Estimates for ideal, clean interfaces

[estimated r2SCAN+rVV10] rhombohedral LaCuO3(11-20) on top of tetragonal Ir3Si(001): work of separation = 3.29 J/m2
[estimated r2SCAN+rVV10] Cmc21 Sr2Nb2O7(010) on Pnma Nd2S3(101): work of separation = 0.81 J/m2
[estimated r2SCAN+rVV10] cubic MgPd(111) on top of monoclinic Ba2Bi2O5(10-1) (remark: this method failed a lab check: work of separation): work of separation = 1.33 J/m2
[estimated r2SCAN+rVV10] cubic Ti2C(100) on top of hexagonal Tb(0001): work of separation = 2.61 J/m2